Compound  Space group  System  Functional  Remark  Result
lanthanum zinc oxide La2ZnO4  C222_1, orthorhombic  -  ML-PBEsol+U  -  static dielectric constant κ 26.3
YAlOx glass (Y:Al = 80:20)  -  -  ML-r2SCAN+rVV10  a learned potential made the glass  modulus of elasticity 115 GPa
CaF2(111) (fluorite type) covered by Al3Sc(111)  -  -  ML-r2SCAN+rVV10  this method failed a lab check  work of interfacial separation per unit area 0.44 J m-2
Co0.8P0.12Nb0.08 glass  -  -  ML-DFT (r2SCAN)  a learned potential made the glass  mass density ρm 8.48 g/cm3
junction between β-Ga2O3 and β-(AlxIn1−x)2O3 (x = 0.75), coherently strained to (001)-oriented β-Al1.25Ga0.75O3  -  -  an ML model of a dielectric-dependent hybrid+SOC  this method failed a lab check  conduction band offset (β-Al1.5In0.5O3 relative to β-Ga2O3) 0.75 eV
Fm-3m Cu(100) on F-43m CdS(110)  -  -  ML-r2SCAN+rVV10 with HSE06 band edges  this method failed a lab check  Schottky barrier Φn 0.15 eV
hafnium zinc nitride Hf2ZnN  R-3m, rhombohedral  -  ML-DFT (r2SCAN)  -  formation energy per atom -1.04 eV/atom
C5H8ClN5O6  P-1, triclinic  -  ML-r2SCAN+rVV10  -  hole mass 9.6 m0
Ag2HgCa3Ga2S8  P1, triclinic  neutral Ag vacancy, Ag-rich limit  ML-DFT (r2SCAN)  -  ΔEf 1.09 eV
lithium dysprosium arsenide Li3DyAs2  Pmn2_1, orthorhombic  -  ML-DFT (r2SCAN)  -  shear modulus G 41.2 GPa
PbSn(AsO4)2  C2/m, monoclinic  -  ML-r2SCAN+U and HSE06  -  high-frequency relative permittivity 3.43
lanthanum iron tantalum oxide La2FeTaO7  Imma, orthorhombic  -  ML-r2SCAN+U and HSE06  -  static dielectric constant κ 43.4
cesium erbium telluride CsErTe2  Im-3m, cubic  -  ML-r2SCAN+rVV10  -  hole mass 0.50 m0
CuGaSeS  I2_12_12_1, orthorhombic  Se vacancy, growth conditions giving the lowest defect formation energy  ML-r2SCAN with HSE06 band edges  further charges may be stable  formation energy ΔEf with the Fermi level at the center of the bandgap 1.76 eV
ZnInAsSe  Pca2_1, orthorhombic  -  ML-r2SCAN and r2SCAN+rVV10  -  high-frequency relative permittivity 8.8
lithium sulfide  Cm, monoclinic  -  ML-DFT (r2SCAN)  -  r2SCAN electronic dielectric constant 3.65
Na10Si2Sb2W2Se19  Cm, monoclinic  -  ML-DFT (r2SCAN)  -  r2SCAN electronic dielectric constant 5.35
Al0.52Si0.31Y0.17O1.66 glass  -  -  an ML model of a learned potential  -  ρ_mass 3.11 g/cm3
amorphous SiO2/HfO2 with an oxide layer of 75% Yb and 25% Zr  -  -  ML-DFT (r2SCAN)  a learned potential made the glass; this method failed a lab check; the HfO2 is largely crystalline  threshold voltage shift -0.199 V
tantalum molybdenum silicide Ta7MoSi16  P222, orthorhombic  -  ML-DFT (r2SCAN)  -  predicted energy gap 0.00 eV
strontium scandium oxide SrSc2O2  P2_1, monoclinic  -  ML-DFT (r2SCAN)  -  shear modulus G 25.1 GPa
calcium beryllium mercury selenide Ca3Be2HgSe6  P6_3/mmc, hexagonal  -  ML-r2SCAN+rVV10  -  hole mass 0.84 m0
MnGaPdF10  C2/c  -  ML-DFT (r2SCAN)  -  predicted energy gap 0.89 eV
NaVSe2  P63/mmc  (0001) surface  ML-DFT (r2SCAN)  -  oxygen adsorption energy calculated with the r²SCAN functional 0.37 eV